zirconium silicon sulfide (001)/lead metaantimonate (10-11) interface by ML-r2SCAN+rVV10 (remark: this method failed a lab check) → separation work 0.59 J/m^2
platinum (111)/rhenium (10-10) interface by ML-r2SCAN+rVV10 (remark: this method failed a lab check) → separation work 5.58 J/m^2
ScRh<sub>3</sub> (100)/tin dioxide (100) interface by ML-r2SCAN+rVV10 (remark: this method failed a lab check) → separation work 3.00 J/m^2
dihafnium sulfide (0001)/lanthanum tristannide (110) interface by ML-r2SCAN+rVV10 (remark: this method failed a lab check) → separation work 2.79 J/m^2
lithium bromide (100)/AlInN<sub>2</sub> (100) [wurtzite (11-20)] interface by ML-r2SCAN+rVV10 (remark: this method failed a lab check) → separation work 1.09 J/m^2
LaPt<sub>2</sub> (110)/cesium germanium iodide (11-20) interface by ML-r2SCAN+rVV10 (remark: this method failed a lab check) → separation work 1.25 J/m^2
tantalum pentoxide (100)/aluminum titanate (010) interface by ML-r2SCAN+rVV10 (remark: this method failed a lab check) → separation work 1.34 J/m^2
hexagonal niobium nitride (10-10)/niobium diarsenide (001) interface by ML-r2SCAN+rVV10 (remark: this method failed a lab check) → separation work 2.52 J/m^2
nickel subsulfide (10-11)/iron monostannide (10-10) interface by ML-r2SCAN+rVV10 (remark: this method failed a lab check) → separation work 1.74 J/m^2
Pbca ZnAs(100) on F-43m ZnS(100), fit 2 by ML-r2SCAN+rVV10 (remark: this method failed a lab check) → separation work 0.95 J/m^2
YPt<sub>3</sub> (100)/tetragonal germanium dioxide (110) interface, fit 2 by ML-r2SCAN+rVV10 (remark: this method failed a lab check) → separation work 1.79 J/m^2
I-42d MgGeAs2(001) on Amm2 BaTiO3(010) by ML-r2SCAN+rVV10 (remark: this method failed a lab check) → separation work 1.13 J/m^2
P-4m2 AlInP2(100) [zincblende (110)] on P-6c2 BaTiSi3O9(0001) by ML-r2SCAN+rVV10 (remark: this method failed a lab check) → separation work 1.61 J/m^2
strontium peroxide (001)/niobium arsenide (001) interface by ML-r2SCAN+rVV10 (remark: this method failed a lab check) → separation work 5.49 J/m^2
tantalum pentoxide (100)/InGaO<sub>3</sub> (0001) interface by ML-r2SCAN+rVV10 (remark: this method failed a lab check) → separation work 1.51 J/m^2
trimolybdenum silicide (110)/strontium oxide (100) interface by ML-r2SCAN+rVV10 (remark: this method failed a lab check) → separation work 1.49 J/m^2
P41212 TeO2(101) on C2/m AlNbO4(001) by ML-r2SCAN+rVV10 (remark: this method failed a lab check) → separation work 0.66 J/m^2
CaPdF<sub>6</sub> (01-12)/hafnium ditelluride (0001) interface by ML-r2SCAN+rVV10 (remark: this method failed a lab check) → separation work 0.27 J/m^2
cubic tantalum nitride (100)/TmMg (100) interface by ML-r2SCAN+rVV10 (remark: this method failed a lab check) → separation work 2.68 J/m^2
YPd<sub>3</sub> (110)/cubic gallium nitride (110) interface by ML-r2SCAN+rVV10 (remark: this method failed a lab check) → separation work 2.34 J/m^2
lead chloride (001)/LiAlGe (110) interface by ML-r2SCAN+rVV10 (remark: this method failed a lab check) → separation work 0.67 J/m^2
Pm-3m RuAl(100) on R-3c Al2O3(0001), fit 2 by ML-r2SCAN+rVV10 (remark: this method failed a lab check) → separation work 2.22 J/m^2
SrPd<sub>2</sub> (100)/niobium diantimonide (10-1) interface by ML-r2SCAN+rVV10 (remark: this method failed a lab check) → separation work 1.91 J/m^2
tantalum nitride (10-11) [P-6m2]/Ge<sub>2</sub>As<sub>2</sub>Te<sub>5</sub> (0001) interface by ML-r2SCAN+rVV10 (remark: this method failed a lab check) → separation work 2.35 J/m^2